Values estimated by a neural network for possibly hypothetical materials:

[ML-r2SCAN] HfPt2Sb (P63/mmc): ε2 at 5 eV excluding the intraband (Drude) term = 11.7
[ML-r2SCAN] BaGa4Pt6Rh3Sr (P4/mmm): ε2 at 5 eV excluding the intraband (Drude) term = 5.73
[ML-r2SCAN] GeIn7Mg2Pt (I4/mmm): ε2 at 5 eV excluding the intraband (Drude) term = 3.09
[ML-r2SCAN] AgFe2Ni (C2/m): ε2 at 5 eV excluding the intraband (Drude) term = 5.28
[ML-r2SCAN] Hf6CoIr (Imm2): ε2 at 5 eV excluding the intraband (Drude) term = 10.0
[ML-r2SCAN] Al8Co3 (Fmmm): ε2 at 5 eV excluding the intraband (Drude) term = 12.5
[ML-r2SCAN] Au4Ca3P2 (C2/m): ε2 at 5 eV excluding the intraband (Drude) term = 6.58
[ML-r2SCAN] Au2GaSc3 (P4/mmm): ε2 at 5 eV excluding the intraband (Drude) term = 8.6
[ML-r2SCAN] Ba3Pt12Y (C2221): ε2 at 5 eV excluding the intraband (Drude) term = 7.07
[ML-r2SCAN] Al2MgPd2 (P4/mbm): ε2 at 5 eV excluding the intraband (Drude) term = 5.54
[ML-r2SCAN] Ga12La2Pt7 (P21/c): ε2 at 5 eV excluding the intraband (Drude) term = 8.6
[ML-r2SCAN] Cu5LaMg7 (Imm2): ε2 at 5 eV excluding the intraband (Drude) term = 4.07
[ML-r2SCAN] Ca16Mg6Zr15Ga8Ru3 (I4/mmm): ε2 at 5 eV excluding the intraband (Drude) term = 5.22
[ML-r2SCAN+rVV10] Ge2SbTe3Y6 (C2/m): ε2 at 5 eV excluding the intraband (Drude) term = 9.8
[ML-r2SCAN+rVV10] GaGeMg6Ni8Sb (I-43d): ε2 at 5 eV excluding the intraband (Drude) term = 7.98
[ML-r2SCAN] BaCa4Sr2 (P3m1): ε2 at 5 eV excluding the intraband (Drude) term = 1.81